A fitted model's guesses

ML-DFT-r2SCAN predicts that Pd4SnSb (C2/m, No. 12) has an interband contribution to ε2 at 5 eV of 7.3.